Surrogate-model predictions

According to ML-predicted HSE06, a complex of vanadium in an interstitial position and a N-on-S substitution in 2H-MoS2 has an E_b (neutral pair from neutral constituents, isolated defects minus complex) of 2.07 eV.
According to ML-HSE06, a complex of interstitial Mn and the Se_Ge substitutional defect at nearest-neighbour separation in germanium has an energy lowering upon pairing, Se_Ge(+2) + Mn_i(0) → Se_Ge–Mn_i(+2) of 0.22 eV.
At the ML-predicted HSE06 level, F on O's site next to interstitial Cu in quartz (SiO2) (P3221) shows a binding energy (positive if they attract) (Fermi level at the conduction band's bottom) of 0.07 eV.
According to ML-estimated HSE06, barium substituting for aluminum next to substitutional tellurium on the oxygen sublattice in θ-Al2O3 (C2/m) has a binding energy for Ba_Al(0) + Te_O(+1) → Ba_Al–Te_O(+1) of 2.5 eV.
According to ML-HSE06, a single Na interstitial with one Mg atom in place of a host Si atom as its nearest neighbour in diamond cubic Si (Fd-3m) has a complex binding energy for total charge +1 of 0.52 eV.
According to ML-estimated HSE06, the V_N-V_Si complex in β-Si3N4 has a binding energy of the pair in charge state +1 of 3.35 eV.
According to ML-estimated HSE06, a complex of chlorine replacing an oxygen atom and lutetium on the zirconium site in monoclinic ZrO2 has a pair binding energy for a Fermi level at the host's own trapped hole's level of 0.79 eV.
According to ML-predicted HSE06, Hf on Ga's site next to interstitial C in ZB GaAs has a reaction energy gain for Hf_Ga(+1) + C_i(-1) → Hf_Ga–C_i(0) of 0.79 eV.
At the ML-HSE06 level, the 1NN complex of the Cd-on-Sc substitution with one In atom in place of a host Sc atom in cubic Sc2O3 shows a neutral complex dissociation energy of 0.05 eV.
At the ML-predicted HSE06 level, one W atom in place of a host B atom and the Fe_B substitutional defect side by side in h-BN shows a defect-pair binding energy for Fe_B(-1) + W_B(-1) → Fe_B–W_B(-2) of 0.55 eV.
At the ML-HSE06 level, the Ni-on-Hf substitution in the first coordination shell of the C_O substitutional defect in hafnon, HfSiO4 shows a pair binding energy (C_O(+6) + Ni_Hf(-2) → C_O–Ni_Hf(+4)) of 4.87 eV.
At the estimated HSE06 level, a nearest-neighbor pair of potassium substituting for cerium and hafnium at a cerium site in ceria (CeO2) (Fm-3m) shows an energy gain upon Hf_Ce(0) + K_Ce(-1) → Hf_Ce–K_Ce(-1) of 0.69 eV.
According to ML-predicted HSE06, W on In's site next to interstitial Na in InGaZnO4 (P2/m) (an ordered alloy) has a binding energy associated with W_In(+1) + Na_i(+1) → W_In–Na_i(+2) of -0.27 eV.
According to surrogate HSE06, Mn in place of one Ga atom next to Ta substituting for Ga in wurtzite GaN has a complex binding energy with E_F at the conduction band's bottom of 0.67 eV.
At the estimated HSE06 level, a complex of arsenic replacing an oxygen atom and substitutional calcium on the germanium sublattice in argutite (GeO2) shows a binding energy (positive if they attract) (Fermi level at the conduction band's bottom) of -0.92 eV.
According to ML-HSE06, the Ti-on-C substitution adjacent to S at a site normally held by C in diamond has a binding energy when E_F lies at the conduction band's bottom of 2.09 eV.
At the ML-HSE06 level, an extra Cl atom between lattice sites paired with Sn at a site normally held by Ti at nearest-neighbour distance in rutile TiO2 (P42/mnm) shows a binding energy of the complex formed via Sn_Ti(0) + Cl_i(-1) → Sn_Ti–Cl_i(-1) of -0.02 eV.
According to surrogate HSE06, a nearest-neighbor pair of Te substituting for Se and substitutional Sn on the W sublattice in 2H-WSe2 has a binding energy, neutral complex from neutral partners of -0.07 eV.
At the surrogate HSE06 level, a nearest-neighbor pair of a nickel atom at an interstitial site and fluorine replacing an oxygen atom in rutile SnO2 shows a binding energy (positive if they attract) (Fermi level at mid-gap) of -0.76 eV.
According to estimated HSE06, a nearest-neighbor pair of an O_i interstitial and carbon at an yttrium site in bixbyite Y2O3 has a binding energy of the complex formed via C_Y(-3) + O_i(-2) → C_Y–O_i(-5) of -1.08 eV.
According to estimated HSE06, the first-neighbour pair formed by a single Cl interstitial and substitutional Ga on the C site in 3C-SiC has a neutral complex dissociation energy of 2.22 eV.
At the ML-predicted HSE06 level, P on Mg's site next to interstitial H in rock-salt MgO shows an energy released by the reaction P_Mg(0) + H_i(-1) → P_Mg–H_i(-1) of 2.69 eV.
At the ML-predicted HSE06 level, a complex of Sc at a Zn site and Si replacing a Zn atom in wurtzite ZnO shows a binding energy for Sc_Zn(+1) + Si_Zn(+2) → Sc_Zn–Si_Zn(+3) of -0.92 eV.
According to surrogate DFT-HSE06, interstitial sodium complexed with interstitial vanadium in m-hafnium dioxide has a pairing energy (positive = bound) for (Na_i-vanadium_i)^+2 formed from Na_i^+1 + vanadium_i^+1 of -0.05 eV.